{"formula": "orthorhombic HfMgSr2S5", "sg": "Cmc21", "case": "(131)-oriented surface, from the bulk band edges", "xc": "ML-hybrid DFT (HSE06)", "ionisation energy [eV]": 6.13}
{"formula": "monoclinic Ni3CdGe2", "sg": "C2/m", "xc": "ML-DFT (r2SCAN)", "bare plasma frequency ω_pl [eV]": 3.74}
{"formula": "monoclinic In3LaBa2TeSe10", "sg": "Pc", "xc": "ML-hybrid DFT (HSE06)", "estimated band gap E_g [eV]": 2.00}
{"formula": "orthorhombic CaBa2Te3", "sg": "Pnma", "xc": "ML-hybrid DFT (HSE06)", "estimated band gap E_g [eV]": 2.20}
{"formula": "YScO3/PbSnO3 on a (001) SrTiO3 substrate", "xc": "an ML model of a dielectric-dependent hybrid + SOC", "remark": "this method failed a lab check", "VBM of YScO3 relative to PbSnO3 [eV]": -0.57}
{"formula": "monoclinic Ge2Se3S", "sg": "Cm", "case": "V_S defect", "xc": "ML-hybrid DFT (HSE06)", "remark": "further charges may be stable", "acceptor ionization energy (0/-) [eV]": 2.03}
{"formula": "monoclinic Si6Te8Rh3Au4", "sg": "P2/m", "xc": "ML-r2SCAN+rVV10", "estimated band gap E_g [eV]": 0.00}
{"formula": "SnO(001) contacted by MnAs(10-10)", "xc": "ML-r2SCAN+rVV10 with HSE06 band edges", "remark": "this method failed a lab check", "φ_Bn [eV]": -0.08}
{"formula": "cubic bismuth phosphide", "sg": "F-43m", "case": "Pb_Bi defect, in the growth that favours it most", "xc": "ML-r2SCAN with HSE06 band edges", "remark": "further charges may be stable", "formation energy with the Fermi level at midgap [eV]": 0.32}
{"formula": "Fe-Si-P amorphous alloy (16 at.% Si and 7 at.% P, balance Fe)", "xc": "ML-DFT (r2SCAN)", "remark": "a learned potential made the glass; the modulus is about 15% above a fully relaxed glass's", "E [GPa]": 155}
{"formula": "amorphous Al52In48 oxide", "xc": "ML-r2SCAN+rVV10", "remark": "a learned potential made the glass", "mass density ρ_m [g cm⁻³]": 5.10}
{"formula": "rhombohedral Ga4Mg5Te5Se3S3", "sg": "R-3c", "xc": "ML-hybrid DFT (HSE06)", "estimated band gap E_g [eV]": 2.00}